ZnS(0001)A [P6$_{3}$mc]/Si(111) [Fd$\bar{3}$m] heterojunction; ML-r2SCAN+rVV10 with HSE06 band edges; valence band offset ΔE$_{v}$ (positive if lower in Si): -1.28 eV
C2/c Ta2O5(110) on Fm-3m GeTe(100), fit 2; ML-r2SCAN+rVV10 with HSE06 band edges; valence band offset ΔE$_{v}$ (positive if lower in GeTe): -3.65 eV
ZrO$_{2}$(111) [Fm$\bar{3}$m]/Cu$_{3}$NbS$_{4}$(110) [P$\bar{4}$3m] heterojunction; ML-r2SCAN+rVV10 with HSE06 band edges; valence band offset ΔE$_{v}$ (positive if lower in Cu$_{3}$NbS$_{4}$): -2.43 eV
LiI(100) [Fm$\bar{3}$m]/BaTiO$_{3}$(110) [P4mm] heterojunction; ML-r2SCAN+rVV10 with HSE06 band edges; valence band offset ΔE$_{v}$ (positive if lower in BaTiO$_{3}$): 1.58 eV
F-43m BAs(110) on R-3m Sb2Te2Se(0001); ML-r2SCAN+rVV10 with HSE06 band edges; valence band offset ΔE$_{v}$ (positive if lower in Sb$_{2}$Te$_{2}$Se): -0.38 eV
SrF$_{2}$(110) [Fm$\bar{3}$m]/SiB$_{3}$(010) [Imma] heterojunction; ML-r2SCAN+rVV10 with HSE06 band edges; valence band offset ΔE$_{v}$ (positive if lower in SiB$_{3}$): -5.05 eV
ScVO$_{4}$(101) [I4$_{1}$/amd]/SiS$_{2}$(010) [Ibam] heterojunction; ML-r2SCAN+rVV10 with HSE06 band edges; valence band offset ΔE$_{v}$ (positive if lower in SiS$_{2}$): -0.25 eV
P-421m BaSe3(100) on Fd-3m La2Hf2O7(110); ML-r2SCAN+rVV10 with HSE06 band edges; valence band offset ΔE$_{v}$ (positive if lower in La$_{2}$Hf$_{2}$O$_{7}$): 1.73 eV
RbHoO$_{2}$(0001) [R$\bar{3}$m]/BaHBr(001) [P4/nmm] heterojunction; ML-r2SCAN+rVV10 with HSE06 band edges (remark: 4f levels left out); valence band offset ΔE$_{v}$ (positive if lower in BaHBr): 3.42 eV
SrZnO$_{2}$(001) [Pnma]/MnF$_{2}$(100) [P4$_{2}$/mnm] heterojunction; ML-r2SCAN+rVV10 with HSE06 band edges; valence band offset ΔE$_{v}$ (positive if lower in MnF$_{2}$): -0.28 eV
MgTe$_{2}$(100) [Pa$\bar{3}$]/BaTiO$_{3}$(110) [P4mm] heterojunction; ML-r2SCAN+rVV10 with HSE06 band edges; valence band offset ΔE$_{v}$ (positive if lower in BaTiO$_{3}$): 2.74 eV
Pr$_{2}$O$_{3}$(110) [Ia$\bar{3}$]/BaGeO$_{3}$(001) [P2$_{1}$2$_{1}$2$_{1}$] heterojunction; ML-r2SCAN+rVV10 with HSE06 band edges (remark: 4f levels left out); valence band offset ΔE$_{v}$ (positive if lower in BaGeO$_{3}$): 1.20 eV
CuAlS$_{2}$(101) [I$\bar{4}$2d]/Sr$_{3}$V$_{2}$O$_{8}$(0001) [R$\bar{3}$m] heterojunction; ML-r2SCAN+rVV10 with HSE06 band edges; valence band offset ΔE$_{v}$ (positive if lower in Sr$_{3}$V$_{2}$O$_{8}$): 1.65 eV
Fm-3m CaO(100) on Cmc21 Si2N2O(100); ML-r2SCAN+rVV10 with HSE06 band edges; valence band offset ΔE$_{v}$ (positive if lower in Si$_{2}$N$_{2}$O): 2.10 eV
R-3m Sr2NBr(10-14) on P4mm PbTiO3(210); ML-r2SCAN+rVV10 with HSE06 band edges; valence band offset ΔE$_{v}$ (positive if lower in PbTiO$_{3}$): 0.86 eV
BeO(10$\bar{1}$0) [P6$_{3}$mc]/InAs(110) [F$\bar{4}$3m] heterojunction, coincidence cell 2; ML-r2SCAN+rVV10 with HSE06 band edges; valence band offset ΔE$_{v}$ (positive if lower in InAs): -3.55 eV